Estimated by a model fitted to DFT

## zinc-blende InP, single As atom replacing In as a nearest neighbour of the Si_P substitutional defect
ML-HSE06 results
binding energy for As_In(+2) + Si_P(-1) → As_In–Si_P(+1): 1.21 eV

## monoclinic HfO2, first-neighbour pair formed by a single La atom replacing Hf and Be at a site normally held by Hf
surrogate HSE06 results
remark: shallow levels aren't counted
(+1/0) level measured from the valence band maximum: 0.49 eV

## diamond, N at a site normally held by C immediately neighbouring the Be_i defect
surrogate HSE06 results
stabilization energy of the pair in N_C(0) + Be_i(0) → N_C–Be_i(0): 2.61 eV

## 4H-SiC, complex of a N atom occupying a C site and an extra, interstitial Mn atom
surrogate HSE06 results
fixed-charge binding energy for N_C(+1) + Mn_i(-1) → N_C–Mn_i(0): 1.01 eV